Rough figures, taken from calculations and perturbed at random

* 4H-SiC (space group P63mc), B on C's site next to Si on C's site: approximate hybrid DFT (HSE06) pairing energy for (B(C)-Si(C))[0] from B(C)[0] + Si(C)[0] (> 0 is attractive) 1.06 eV